Surrogate-model predictions

When Sb on the Al sublattice and P on the O sublattice on neighbouring sites in alpha-Al2O3 (space group R-3c) is calculated with ML-HSE06, the pair binding energy at total charge -3 is 0.25 eV.

We ran ML-HSE06 on a single Ta atom replacing Zn in the first coordination shell of Cl at an interstitial site in zinc-blende ZnSe (space group F-43m) and found that its binding energy associated with Ta_Zn(+1) + Cl_i(0) → Ta_Zn–Cl_i(+1) is 0.41 eV.